ML-r²SCAN+rVV10 predicts that the Ti$_{2}$CCl$_{2}$–InSe monolayer interface has a rigid work of separation of 0.22 J m⁻².
ML-DFT-r2SCAN gives the FeB$_{4}$/H-terminated diamond(110) metal-semiconductor junction a specific interface energy γ$_{i}$ of 1.56 J m⁻².
ML-r²SCAN+rVV10 gives CaGeAs$_{2}$ (I-42d) (temperature: 300) a κ$_{L}$ (avg., isotopically pure, 300 K, r2SCAN-BTE) of 0.95 W/(m·K).
ML-DFT-r2SCAN predicts that a Ti$_{2}$Co$_{3}$Si(10-11) slab (P6$_{3}$/mmc) has an electron work function of 3.86 eV.
ML-DFT-r2SCAN predicts that melt-quenched amorphous silicon yttrium tantalum oxide (Si$_{0.45}$Y$_{0.33}$Ta$_{0.22}$O$_{1.945}$) (remark: a learned potential made the glass) has an energy of formation per atom of -3.21 eV atom⁻¹.
ML-r²SCAN+rVV10 gives Ba$_{2}$CaAs$_{2}$ (Ibam) an estimated bandgap energy of 1.12 eV.
an ML model of a dielectric-dependent hybrid+SOC gives β-Al1.5In0.5O3/β-AlIn0.5Ga0.5O3 on β-Ga2O3(010) (remark: this method failed a lab check) a valence band offset of β-Al$_{1.5}$In$_{0.5}$O$_{3}$ with respect to β-AlIn$_{0.5}$Ga$_{0.5}$O$_{3}$ of -0.18 eV.
ML-HSE06+SOC predicts that Zn0.125Mg0.875S/In0.0625Al0.375Ga0.5625As0.125P0.875 on GaAs(001) (remark: this method failed a lab check) has a conduction band offset of In$_{0.0625}$Al$_{0.375}$Ga$_{0.5625}$As$_{0.125}$P$_{0.875}$ with respect to Zn$_{0.125}$Mg$_{0.875}$S of -0.34 eV.
ML-r²SCAN+rVV10 predicts that I-42d SiO2(100) on P63/mmc CuAlO2(10-10) (remark: this method failed a lab check) has a W$_{sep}$ of 1.84 J m⁻².
ML-HSE06+SOC gives the junction between Ga$_{0.9375}$Al$_{0.0625}$As$_{0.375}$P$_{0.625}$ and AlAs$_{1-x}$Sb$_{x}$ (x = 0.375), coherently strained to (001)-oriented InP (remark: this method failed a lab check) a conduction band offset of AlAs$_{0.625}$Sb$_{0.375}$ with respect to Ga$_{0.9375}$Al$_{0.0625}$As$_{0.375}$P$_{0.625}$ of 0.35 eV.
ML-HSE06+SOC predicts that In0.25Al0.75As/AlAs0.125Sb0.875 on GaSb(001) (remark: this method failed a lab check) has a valence band offset of In$_{0.25}$Al$_{0.75}$As with respect to AlAs$_{0.125}$Sb$_{0.875}$ of -0.28 eV.
ML-RPBE predicts that a Nb$_{2}$PtSe$_{6}$(0001) slab (P-3m1) has a RPBE adsorption energy of H of 0.41 eV.